Surrogate-model predictions

Q: What does ML-estimated HSE06 give for Hf on the Si sublattice paired with a vacancy on the Si sublattice at nearest-neighbour distance in beta-Si3N4 in P63/m (remark: shallow levels aren't counted)?
A: The energy of the 0/-1 transition above the valence band top is 1.06 eV.

Task: estimate the ML-predicted HSE06 result for a B_Hf substitution next to an oxygen interstitial in monoclinic HfO2 (remark: shallow levels aren't counted).
Answer: (+1/0) level measured from the valence band maximum 1.32 eV

Q: What does surrogate HSE06 give for As on C's site next to As on Si's site in 4H-SiC (remark: shallow levels aren't counted)?
A: The ε(+2/+1) measured down from the conduction band edge is 0.52 eV.

Q: What does surrogate HSE06 give for P on interstitial sites, q = +1 in TiO2 in P42/mnm (rutile)?
A: The migration barrier is 1.12 eV.

Q: What does estimated HSE06 give for a complex of molybdenum substituting for indium and a potassium atom at an interstitial site in bixbyite In2O3 in Ia-3?
A: The binding energy (positive if they attract) (Mo_In(+3) + K_i(+1) → Mo_In–K_i(+4)) is -0.99 eV.

Task: estimate the ML-estimated HSE06 result for the +3 state of I(i) in InGaZnO4 in P2/m (ordered crystalline).
Answer: hopping barrier for long-range diffusion 1.57 eV

Task: estimate the ML-HSE06 result for Na occupying one Ge site adjacent to the C-on-O substitution in argutite (GeO2).
Answer: complex binding energy, C_O(+4) + Na_Ge(-2) → C_O–Na_Ge(+2) 5.82 eV

Task: estimate the estimated HSE06 result for a complex of F at an interstitial site and the Se-on-N substitution at nearest-neighbour separation in wurtzite GaN in P63mc.
Answer: neutral complex dissociation energy 3.19 eV

Q: What does ML-predicted HSE06 give for a complex of a Pd atom occupying a C site and Sn on the C site in diamond (C)?
A: The binding energy, neutral complex from neutral partners is 0.82 eV.

Task: estimate the ML-estimated HSE06 result for a complex of interstitial lithium and a lithium interstitial in wurtzite ZnO in P63mc.
Answer: pair binding energy for a Fermi level at the conduction band's bottom -0.32 eV

Q: What does ML-predicted HSE06 give for the W-on-Al substitution adjacent to Li occupying one Al site in α-Al2O3?
A: The neutral binding energy is 8 eV.

Q: What does estimated HSE06 give for the nearest-neighbour configuration of W at a site normally held by Si and Zn substituting for Zr in ZrSiO4 in I41/amd (remark: shallow levels aren't counted)?
A: The location of ε(+1/0) above the valence band edge is 0.53 eV.

Q: What does estimated HSE06 give for substitutional Si on the Ga site and a single Te atom replacing As on neighbouring sites in zinc-blende GaAs in F-43m?
A: The binding energy of the complex formed via Si_Ga(+1) + Te_As(+1) + 2 e⁻ → Si_Ga–Te_As(0) is -0.25 eV.

Task: estimate the ML-r2SCAN result for interstitial Na atoms in charge state +1 in Y2O3 in Ia-3 (bixbyite).
Answer: long-range migration barrier 1.43 eV

Q: What does estimated HSE06 give for In substituting for B adjacent to W substituting for B in bulk hexagonal BN (remark: shallow levels aren't counted)?
A: The transition level above valence band (0/-1) is 4.35 eV.

Task: estimate the ML-estimated HSE06 result for a Ni_i interstitial beside substitutional Pt on the Si sublattice in diamond cubic Si (remark: shallow levels aren't counted).
Answer: energy of the 0/-1 transition below the conduction band bottom 0.32 eV

Task: estimate the ML-HSE06 result for an extra, interstitial Na atom beside Mg at a Si site in α-quartz SiO2.
Answer: binding energy (positive if they attract) (Mg_Si(-2) + Na_i(+1) → Mg_Si–Na_i(-1)) 2.6 eV

Task: estimate the estimated HSE06 result for a W atom occupying a Zr site beside substitutional Cd on the Zr sublattice in HfZrO4 in Pc (an ordered alloy) (remark: shallow levels aren't counted).
Answer: transition level below conduction band (+3/+2) 5.37 eV

Task: estimate the ML-predicted HSE06 result for B on Mo's site next to K on Mo's site in bulk 2H-MoS2.
Answer: fixed-charge binding energy (q = 0) 2.2 eV

Task: estimate the ML-HSE06 result for an In atom occupying an Al site paired with an Al vacancy in rhombohedral LaAlO3 in R-3c.
Answer: neutral complex dissociation energy 0.18 eV

Q: What does estimated HSE06 give for C on the P site paired with a P vacancy with charge 0 in InP (zinc-blende)?
A: The diffusion barrier is 2.19 eV.

Q: What does ML-r2SCAN give for Re on interstitial sites, q = 0 in ZnS in F-43m (zinc-blende)?
A: The migration energy is 1.03 eV.

Q: What does ML-estimated HSE06 give for Al on Zr's site next to Be on Zr's site in monoclinic ZrO2?
A: The binding energy (positive if they attract) (Al_Zr(-1) + Be_Zr(-2) → Al_Zr–Be_Zr(-3)) is 0.02 eV.

Q: What does ML-predicted HSE06 give for interstitially diffusing Ta in the -1 charge state in WSe2 (bulk 2H)?
A: The hopping barrier for long-range diffusion is 1.64 eV.

Task: estimate the ML-r2SCAN result for Ca on Ta moving with a neighbouring V_Ta in TaN (WC-type).
Answer: migration barrier 3.77 eV

Task: estimate the surrogate HSE06 result for a nearest-neighbor pair of a Br_Te substitution and Br on the Te site in zinc-blende CdTe in F-43m.
Answer: defect-pair binding energy for Br_Te(+1) + Br_Te(+1) + 2 e⁻ → Br_Te–Br_Te(0) -0.04 eV

Q: What does ML-HSE06 give for the V_Al-N_i complex in wurtzite AlN in P63mc (remark: shallow levels aren't counted)?
A: The energy of the +3/+2 transition above the valence band top is 0.18 eV.

Task: estimate the ML-HSE06 result for a nearest-neighbor pair of a H_i interstitial and K in place of one Ga atom in zinc-blende GaP.
Answer: binding energy (positive if they attract) (K_Ga(-1) + H_i(+1) → K_Ga–H_i(0)) 1.36 eV

Q: What does ML-predicted HSE06 give for a complex of one Cu atom in an interstitial position and substitutional Y on the Hf site at nearest-neighbour separation in zircon-type HfSiO4?
A: The equilibrium binding energy at mid-gap is 0.54 eV.

Task: estimate the estimated r2SCAN result for diffusing C interstitials [+2] in BeO in P63mc (wurtzite).
Answer: rate-limiting migration barrier 1.84 eV

Task: estimate the surrogate HSE06 hybrid DFT result for a vanadium interstitial complexed with Sb at a substitutional site in alpha-Ge.
Answer: binding energy Eb (Sb_Ge⁺¹ + vanadium_i⁺¹ ⇌ (Sb_Ge–vanadium_i)⁺², energy released on pairing) -0.12 eV

Task: estimate the ML-estimated HSE06 result for silicon in place of one gallium atom paired with a fluorine interstitial in β-Ga2O3.
Answer: binding energy (positive if they attract) (Fermi level at mid-gap) 0.41 eV